* Rb4CuAuAs2(20-1) (C2/m, No. 12), from the bulk band edges: ML-HSE ionization potential (IP) 2.19 eV
* CsB3O5 (C2/c, No. 15), temperature: 300 K: ML-r²SCAN lattice thermal conductivity without isotope scattering 2.81 W m⁻¹ K⁻¹